We used a machine-learned model to estimate what the named method would give for every value below; these are not calculations or measurements. Some random noise has been added.

Evaluating the relaxed interfacial work of separation for the interface between Au(111) and VC(001) containing S at a coverage of 0.67 ML (remark: not checked against measurements) with ML-estimated r2SCAN gives 0.12 J m⁻².
For the relaxed work of separation (impurity left on the energetically preferred surface) for the Ga(010)/MgF2(100) interface with 7.1e14 atoms/cm² of Mg (remark: not checked against measurements), the ML-estimated r2SCAN value is 0.6 J m⁻².
For reference, the ML-estimated r2SCAN relaxed separation work for In(101) on Mo-terminated SrMoO3(001) with 7.6e14 atoms/cm² of C where the two meet (remark: not checked against measurements) is about 0.4 J m⁻².
ML-estimated r²SCAN+rVV10 | the Cu(001)-on-ZrO2-terminated BaZrO3(001) interface carrying 13.6 B atoms per square nanometre (remark: this method failed a lab check: a work of adhesion's change between two substrates) | relaxed separation work (lower of the values for leaving the impurity on the film or on the substrate) | 1.38 J m⁻²
We report the ML-estimated r2SCAN work of adhesion (energy per area to part the interface into relaxed surfaces, leaving the impurity where the energy is lower) for the Bi(0001)/MgB-terminated MgB2(10-14) boundary decorated with O at 1/2 monolayer coverage (remark: not checked against measurements) as 0.4 J m⁻².
As for the Ni(111)/RuO2(100) boundary decorated with F at a dose of 7.2e14 cm^-2 (remark: not checked against measurements), the work of separation (relaxed separated slabs minus the joined interface, per unit area, with the impurity on its preferred side) with ML-estimated r2SCAN comes out at about 1.7 J m⁻².
The ML-estimated r²SCAN+rVV10 separation energy per unit area (after relaxation, impurity kept on the side that minimizes the energy) for BaF2(111) coated with In(101), with a sheet density of 1.1e15 B atoms per cm² at the boundary (remark: this method failed a lab check: a work of adhesion's change between two substrates) is 0.37 J m⁻².
ML-estimated r²SCAN+rVV10 work of separation after relaxation for an overlayer of W(110) on YAlO3(010) with 1.0e15 S atoms per square centimetre at the buried interface (remark: this method failed a lab check: a work of adhesion's change between two substrates): 0.67 J m⁻².
Method: ML-estimated r²SCAN+rVV10; property: relaxed separation work; structure: Zn(0001) bonded to Li2O(110) with B at an areal density of 11.9 nm^-2 in between (remark: this method failed a lab check: a work of adhesion's change between two substrates); value: about 1.1 J m⁻².
The predicted relaxed adhesion energy (work per area to split the interface, minimized over which surface keeps the impurity) for the Ru(0001)/baddeleyite-structured ZrO2(-111) boundary decorated with O at 6.8 atoms per nm² (remark: not checked against measurements), using ML-estimated r2SCAN, is about 0.8 J m⁻².
For a system consisting of baddeleyite-structured ZrO2(-111) covered first with 4.5 C atoms per square nanometre and then with Ni(001) (remark: this method failed a lab check: a work of adhesion's change between two substrates), the ML-estimated r²SCAN+rVV10 work of separation is 0.8 J m⁻².
ML-estimated r²SCAN+rVV10 interfacial work of separation (both surfaces relaxed, impurity retained by the one that binds it more strongly) for the CuAu(101)/LiF(001) interface after the addition of 1.3e15 Cl atoms per square centimetre (remark: this method failed a lab check: a work of adhesion's change between two substrates): about 0.23 J m⁻².
